crystal  symmetry  case  method  remark  result
AlSiP  P3m1  O on P's site  ML-r²SCAN with HSE06 band edges  further charges may be stable  trap level E_t − E_v (0/+1) 1.2 eV
HfTi2Zn2Ga14Mo  P-4m2  -  ML-r²SCAN  -  plasma frequency 3.6 eV